- Pt3Sn(111) on LiCl(001) (rock salt structure): ML-r²SCAN+rVV10 (remark: this method failed a lab check) work of separation 0.41 J/m²
- TlCeP2S7 (P21/c, no. 14): ML-r²SCAN+rVV10 hole mass 26.3 m_e
- tin-germanium-tellurium glass (49 at.% Sn, 5 at.% Ge and 46 at.% Te): ML-r²SCAN+rVV10 (remark: a learned potential made the glass) formation energy -0.04 eV/atom
- crystalline Ag3Ta on amorphous HfO2 with 2 O/nm² between them: ML-DFT (r2SCAN) (remark: a learned potential made the glass) unrelaxed work of separation 2.66 J/m²
- SrCaTb3S3Br7 (P21/c, no. 14): ML-r²SCAN+rVV10 (remark: 4f levels left out) estimated band gap 3.31 eV
- ZrC(100) on Au2O3(010): ML-r²SCAN+rVV10 with HSE06 band edges (remark: this method failed a lab check) electron barrier 1.16 eV
- MgGaF5 (magnesium gallium fluoride) (C2221, no. 20), substitutional Te impurity at the F site (Te_F): ML-r²SCAN with HSE06 band edges (remark: further charges may be stable) transition level above valence band (0/-1) 5.56 eV
- NbGa3(001) on ScF3(110): ML-r²SCAN+rVV10 with HSE06 band edges (remark: this method failed a lab check) electron barrier 2.12 eV
- Dy3MoCl7O22 (P42mc, no. 105), vacant O site (Va_O): ML-r²SCAN with HSE06 band edges (remark: further charges may be stable; 4f levels left out) transition level above valence band (+1/0) 1.43 eV
- Al0.3125Ga0.6875As0.5Sb0.5/CdSe0.125S0.875 heterojunction on a (001) Zn0.125Cd0.875Se substrate: ML-HSE06+SOC (remark: this method failed a lab check) hole barrier from the first layer into the second 1.50 eV
- RbHo2NbO6 (rubidium holmium niobium oxide) (P-4m2, no. 115): ML-DFT (r2SCAN) static dielectric constant 15.8
- HfTe2/ML SnS: ML-r²SCAN+rVV10 with HSE06 band edges (remark: this method failed a lab check) electron barrier 1.73 eV